Estimates, from a fitted model

The room-temperature ML-estimated temperature of fusion for K0.4Na1.6MgSi5O12 is approximately 1800 kelvins.
In K3LaI6 the ML-estimated T_m is 779 kelvin at room temperature.